{"formula": "NdCu2O4", "sg": "C2/c, No. 15", "case": "Va_O", "xc": "ML-r2SCAN with HSE06 band edges", "remark": "further charges may be stable; 4f levels left out", "donor level (+/0) above E_v [eV]": 1.17}
{"formula": "Y3ONS2", "sg": "C2/m", "case": "O on S's site", "xc": "ML-r2SCAN with HSE06 band edges", "remark": "further charges may be stable", "donor level (+/0) above E_v [eV]": 0.31}
{"formula": "Li4BaP2", "sg": "R-3m", "case": "P vacancy", "xc": "ML-DD-RSH-CAM", "remark": "further charges may be stable", "donor level (+/0) above E_v [eV]": 1.63}
{"formula": "Er3CuSnS7", "sg": "P6_3, No. 173", "case": "In_Sn", "xc": "ML-DD-RSH-CAM", "remark": "further charges may be stable; 4f levels left out", "donor level (+/0) above E_v [eV]": 0.47}
{"formula": "Sr2CdO3", "sg": "Immm, No. 71", "case": "Cd_i", "xc": "ML-r2SCAN with HSE06 band edges", "remark": "further charges may be stable", "donor level (+/0) above E_v [eV]": 2.68}
{"formula": "CuZn2AlSe4", "sg": "Pmn2_1, No. 31", "case": "Ni_Al", "xc": "ML-HSE06 hybrid DFT", "remark": "further charges may be stable", "donor level (+/0) above E_v [eV]": 0.01}
{"formula": "ordered Mg0.5Zn0.5Se", "sg": "P3m1, No. 156", "case": "Al_Zn", "xc": "ML-HSE06 hybrid DFT", "remark": "further charges may be stable", "donor level (+/0) above E_v [eV]": 2.75}
{"formula": "FeSbSe", "sg": "P2_1/c, No. 14", "case": "H_i", "xc": "ML-r2SCAN with HSE06 band edges", "remark": "further charges may be stable", "donor level (+/0) above E_v [eV]": 0.90}
{"formula": "Na5LaW4O16", "sg": "I41/a", "case": "Na on W's site", "xc": "ML-r2SCAN with HSE06 band edges", "remark": "further charges may be stable", "donor level (+/0) above E_v [eV]": 2.03}
{"formula": "Zn3Te2O", "sg": "Cc, No. 9", "case": "O_i", "xc": "ML-HSE06 hybrid DFT", "remark": "further charges may be stable", "donor level (+/0) above E_v [eV]": 0.14}
{"formula": "MgCd2S3", "sg": "Imm2", "case": "Al on Mg's site", "xc": "ML-HSE06 hybrid DFT", "remark": "further charges may be stable", "donor level (+/0) above E_v [eV]": 2.78}
{"formula": "PtS2", "sg": "P-3m1, No. 164", "case": "As_S", "xc": "ML-r2SCAN+rVV10 with HSE06 band edges", "remark": "further charges may be stable", "donor level (+/0) above E_v [eV]": 0.06}